Estimates from a network trained on simulations for real and hypothetical materials:

Formula; Space group; Method; Result
Hf2PdPt; Amm2; ML-r²SCAN; bulk resistivity × electron mean free path 17.0 ×10⁻¹⁶ Ω m²
BaCoClO6; P4/mmm; ML-r²SCAN shifted to the HSE06 gap; absorption coefficient at 589 nm from direct transitions 0.0 per μm